Machine-learning estimates, not calculations

We ran surrogate HSE on the Ga<sub>Mo</sub>–H<sub>i</sub> pair in 2H-MoS<sub>2</sub> and found that its binding energy for Ga<sub>Mo</sub><sup>-</sup> + H<sub>i</sub><sup>+</sup> → (Ga<sub>Mo</sub>-H<sub>i</sub>)<sup>0</sup> (positive = bound) is 0.9 eV.

We ran estimated HSE on the Pt<sub>Ge</sub>–Se<sub>Ge</sub> pair in zinc-blende SiGe (ordered arrangement of the alloy atoms) (remark: shallow levels aren't counted) and found that its trap level E<sub>t</sub> − E<sub>v</sub> (+/2+) is 0.21 eV.

We ran estimated HSE on the Br<sub>N</sub>–Fe<sub>Al</sub> pair in wurtzite AlN and found that its binding energy for Fermi energy at mid-gap (positive = bound) is 1.31 eV.

We ran ML-estimated HSE on the Mo<sub>B</sub>–Vac<sub>As</sub> pair in cubic BAs (space group F-43m) (remark: shallow levels aren't counted) and found that its trap depth E<sub>c</sub> − E<sub>t</sub> (-/0) is 0.48 eV.